Surrogate-model predictions

β-Ga2O3, first-neighbour pair formed by substitutional Na on the Ga site and the Ni_i defect / ML-predicted HSE06 / binding energy, neutral complex from neutral partners: 5.7 eV
HfZrO4 in Pc, single La atom replacing Zr next to Ga at a site normally held by Hf, an ordered alloy / ML-HSE06 / equilibrium binding energy at the conduction band's bottom: -0.14 eV
monoclinic HfO2, titanium in place of one hafnium atom next to a potassium interstitial / ML-estimated HSE06 / energy released by the reaction Ti_Hf(-2) + K_i(+1) → Ti_Hf–K_i(-1): 1.14 eV
hexagonal GaN, Ge in place of one Ga atom paired with a Sb_Ga substitution / ML-estimated HSE06 / neutral binding energy: -0.43 eV
wurtzite AlN, Ni interstitial as a nearest neighbour of substitutional S on the N site / estimated HSE06 / complex binding energy, S_N(+1) + Ni_i(+2) → S_N–Ni_i(+3): -1.15 eV
α-Al2O3 in R-3c, Fe in place of one Al atom next to S in place of one O atom / ML-predicted HSE06 / binding energy at E_F = the conduction band's bottom: 0.67 eV
monoclinic ZrO2, Fe interstitial next to an interstitial H atom / ML-estimated HSE06 / pair binding energy for a Fermi level at the host's own trapped hole's level: -0.43 eV
zinc-blende GaAs, Sc on the Ga sublattice next to a single C atom replacing Ga / ML-estimated HSE06 / binding energy associated with C_Ga(-1) + Sc_Ga(0) → C_Ga–Sc_Ga(-1): 0.3 eV
anatase TiO2, nearest-neighbor pair of a Ti vacancy and Lu at a Ti site / ML-HSE06 / binding energy, neutral complex from neutral partners: 0.67 eV
crystalline InGaZnO4, with Ga and Zn ordered in rows, Nb_Ga substitution next to an extra, interstitial fluorine atom / ML-estimated HSE06 / fixed-charge binding energy for Nb_Ga(+2) + F_i(-1) → Nb_Ga–F_i(+1): 0.98 eV
β-Si3N4, Ga_N substitution next to Na in place of one Si atom / ML-predicted HSE06 / association energy for Ga_N(+1) + Na_Si(0) → Ga_N–Na_Si(+1): 5.63 eV
SiGe, ordered as zinc blende (the real alloy is random), In at a site normally held by Si in the first coordination shell of Sb on the Si sublattice / ML-predicted HSE06 / neutral binding energy: 1.29 eV
CuAu-I ordered InGaAs2 in P-4m2, vacant In site beside Cu on the Ga site, an ordered alloy / surrogate HSE06 / binding energy (attraction positive) for Cu_Ga(0) + v_In(0) → Cu_Ga–v_In(0): 0.81 eV
quartz-type GeO2, 1NN complex of the Cl interstitial with one Y atom in place of a host Ge atom / surrogate HSE06 / complex binding energy for total charge +2: 0.77 eV
bulk hexagonal BN, O interstitial in the first coordination shell of the Mo-on-B substitution / ML-predicted HSE06 / binding energy for Mo_B(+1) + O_i(0) → Mo_B–O_i(+1): 2.74 eV
hexagonal La2O3, complex of gallium on the lanthanum site and substitutional magnesium on the lanthanum sublattice / ML-estimated HSE06 / reaction energy gain for Ga_La(0) + Mg_La(+1) → Ga_La–Mg_La(+1): 0.53 eV
MgO in Fm-3m, Mg monovacancy as a nearest neighbour of Nb on the Mg sublattice / estimated HSE06 / binding energy (positive if they attract) (between neutral defects): 9.21 eV
diamond, Fe_i-Mn_i complex / ML-predicted HSE06 / fixed-charge binding energy (q = +3): -0.73 eV
α-Ge, interstitial O atom and O occupying one Ge site on neighbouring sites / ML-estimated HSE06 / binding energy (positive if they attract) (O_Ge(+1) + O_i(0) → O_Ge–O_i(+1)): 1.03 eV
bixbyite In2O3, nearest-neighbor pair of substitutional molybdenum on the indium sublattice and lutetium substituting for indium / ML-predicted HSE06 / binding energy for all-neutral constituents: 0.05 eV
diamond cubic Si in Fd-3m, Pd substituting for Si paired with an interstitial F atom at nearest-neighbour distance / surrogate HSE06 / binding energy for all-neutral constituents: 1.34 eV
fluorite CaF2, Zr-on-Ca substitution adjacent to a single F vacancy / ML-predicted HSE06 / complex binding energy, Zr_Ca(+1) + v_F(+1) → Zr_Ca–v_F(+2): -0.2 eV
wurtzite BeO in P63mc, Ta_Be substitution beside a Cl_O substitution / surrogate HSE06 / neutral complex dissociation energy: 3.28 eV
wurtzite ZnO, nearest-neighbour configuration of substitutional P on the Zn site and a single S atom replacing O / estimated HSE06 / binding energy evaluated at mid-gap: -0.08 eV